ML-r2SCAN+rVV10 with HSE06 band edges predicts that the Fe (110)/ML MoSi$_2$N$_4$ junction (remark: this method failed a lab check) has an electron barrier of 0.33 eV.